Estimates for ideal, clean interfaces

| formula | method | remark | work of separation [J/m²] |
|---|---|---|---|
| fcc Rh (111)/α-Po (100) | estimated r²SCAN+rVV10 | - | 2.27 |
| TiN (001)/wurtzite-type GaN (11−20) stack | estimated r²SCAN+rVV10 | this method failed its lab check | 1.19 |
| bcc V (110)/cubic YB12 (110) | estimated r²SCAN+rVV10 | - | 5.84 |
| rhombohedral KErTe2 (10-14)/hexagonal BN (0001) | estimated r²SCAN+rVV10 | - | 0.28 |
| Pm-3n V3Sb(111) on P63/mmc Zr2N2S(0001) | estimated r²SCAN+rVV10 | this method failed a lab check: work of separation | 2.91 |
| hexagonal Ta5N6 (0001)/orthorhombic PbCl2 (001) | estimated r²SCAN+rVV10 | this method failed a lab check: work of separation | 1.64 |
| cubic Ni3Ge (111)/monoclinic Ba2Bi2O5 (10-1) | estimated r²SCAN+rVV10 | this method failed a lab check: work of separation | 0.89 |
| AgMg(110) on TiO2(110) (brookite structure) | estimated r²SCAN+rVV10 | this method failed a lab check: a work of adhesion's change between two substrates | 1.32 |
| 1T-PtTe2 (0001)/hexagonal Nb2AlC (0001) | estimated r²SCAN+rVV10 | - | 2.42 |
| Fddd Ag2SeO4(011) on Fm-3m Li2Se(110) | estimated r²SCAN+rVV10 | - | 1.22 |
| Pt (001)/Ti-terminated 211 MAX-type Ti2AlN (0001) stack | estimated r²SCAN+rVV10 | this method has passed no lab check, and failed one on pairs that react | 6.66 |
| hexagonal CuScO2 (11-20)/monoclinic HfSe3 (001) | estimated r²SCAN+rVV10 | - | 0.48 |
| hexagonal Ni3N (0001)/tetragonal LaOF (100) | estimated r²SCAN+rVV10 | this method failed a lab check: work of separation | 1.07 |
| cubic ZrC (100)/D022 NbGa3 (001) | estimated r²SCAN+rVV10 | - | 2.36 |
| Pm-3m TiRu(100) on F-43m TmNiSb(100) | estimated r²SCAN+rVV10 | this method failed a lab check: work of separation | 3.27 |
| P63/mmc Sm(0001) on P63/mmc Ti3SiC2(0001) | estimated r²SCAN+rVV10 | - | 3.51 |
| cubic TaN (100)/cubic CaSe (100) | estimated r²SCAN+rVV10 | this method failed a lab check: work of separation | 0.73 |
| monoclinic CoGe (100)/orthorhombic Al2TiO5 (010) | estimated r²SCAN+rVV10 | this method failed a lab check: work of separation | 1 |
| tetragonal NbAs (001)/cubic MgAg (111) | estimated r²SCAN+rVV10 | - | 3.04 |
| body-centered tetragonal In (001)/hexagonal Ru7B3 (10-10) | estimated r²SCAN+rVV10 | - | 2.83 |
| trigonal PtSe2 (0001)/hexagonal Hf5Si3 (10-10) | estimated r²SCAN+rVV10 | - | 2.32 |
| tetragonal HfO2 (101)/hexagonal AlN (0001)B | estimated r²SCAN+rVV10 | - | 3.24 |
| tetragonal Ti3Ge (110)/cubic ZrC (100) | estimated r²SCAN+rVV10 | - | 2.69 |
| orthorhombic Cr3C2 (001)/tetragonal CuAl2 (211) | estimated r²SCAN+rVV10 | - | 3.79 |
| rhombohedral Ni3C (01-12)/AuCu3-type TmIn3 (110) | estimated r²SCAN+rVV10 | - | 3.45 |
| CsCl-type PrCd (110)/hexagonal Pd2Si (11-21) | estimated r²SCAN+rVV10 | - | 2.59 |
| I4/mmm TiGa3(112) on C2/m NbTe2(10-1) | estimated r²SCAN+rVV10 | - | 0.89 |
| Sr(001) on CeO2(111) (fluorite structure) | estimated r²SCAN+rVV10 | this method failed a lab check: a work of adhesion's change between two substrates | 1.76 |
| hexagonal Cr2AlC (0001)/fcc Pt (100) | estimated r²SCAN+rVV10 | - | 5.94 |
| cubic TaN (100)/cubic LiZn (100) | estimated r²SCAN+rVV10 | - | 2.1 |
| bcc Nb (110)/rhombohedral RbDyS2 (0001) | estimated r²SCAN+rVV10 | this method failed a lab check: work of separation | 0.27 |
| cubic TaC (100)/L10 NbIr (110) | estimated r²SCAN+rVV10 | - | 3.47 |